# Values estimated by a neural network for real and hypothetical materials (not simulated directly)

Bi9Rh2S6 in P-62m / ML-r2SCAN / perceptual lightness L*: 74.1
Nb2Rh5Si in Pbam / ML-r2SCAN / perceptual lightness L*: 80.0
Sc3Bi3Te2RhSe2 in P1 / ML-r2SCAN / perceptual lightness L*: 72.5
Sn3IrSc in Pmn2_1 / ML-r2SCAN / perceptual lightness L*: 77.9
Rh2NdB2 in C2/m / ML-r2SCAN / perceptual lightness L*: 74.1
Sc6Hf4Sr in I-42m / ML-r2SCAN / perceptual lightness L*: 77.4
Ga3Mg6Al2 in P-62m / ML-r2SCAN / perceptual lightness L*: 89.4
AlZnPdCu in P4mm / ML-r2SCAN / perceptual lightness L*: 81.5
AlIrCrV in F-43m / ML-r2SCAN / perceptual lightness L*: 78.2
In3Pd in P2_1/m / ML-r2SCAN / perceptual lightness L*: 89.6
ZrHfZn in I4mm / ML-r2SCAN / perceptual lightness L*: 78.2
Au2Rh3FeZn4Sc in R3m / ML-r2SCAN / perceptual lightness L*: 79.7